Machine-learning estimates, not calculations

compound, theory, work of separation [J/m²]
Nb3Al2C (110) (P4132)/VTc (110) (Pm-3m) junction, surrogate r2SCAN+rVV10, 4.29